Estimated by a model fitted to DFT

Calculations on Ni3P(110) (I-4)/AlP(110) (F-43m) with ML-predicted r²SCAN+rVV10 (remark: this method failed a lab check: work of separation) yield an interfacial work of separation of 1.6 J/m2.
Calculations on RuAl(110) (Pm-3m)/Re(10-11) (P6_3/mmc) with ML-predicted r²SCAN+rVV10 yield an interfacial work of separation of 5.21 J/m2.
With ML-predicted r²SCAN+rVV10, we obtain for P-4m2 Ga2AsP(100) [zincblende (110)] on F-43m BP(110) an interfacial work of separation of 1.48 J/m2.
Calculations on PdGe(101) (Pnma)/Mo2N(001) (I4_1/amd) with ML-predicted r²SCAN+rVV10 yield an interfacial work of separation of 2.77 J/m2.
Calculations on HfTe3(001) (P2_1/m)/Os(0001) (P6_3/mmc) with ML-predicted r²SCAN+rVV10 yield an interfacial work of separation of 1.76 J/m2.
Calculations on Mo3Ge(111) (Pm-3n)/NiTe2(0001) (P-3m1) with ML-predicted r²SCAN+rVV10 yield an interfacial work of separation of 2.77 J/m2.
Calculations on TiN(100) (Fm-3m)/BaNbO3(110) (Pm-3m) with ML-predicted r²SCAN+rVV10 yield an interfacial work of separation of 1.23 J/m2.
Calculations on YGa2(11-20) (P6/mmm)/LaOS(110) (Cmce) with ML-predicted r²SCAN+rVV10 (remark: this method failed a lab check: work of separation) yield an interfacial work of separation of 1.67 J/m2.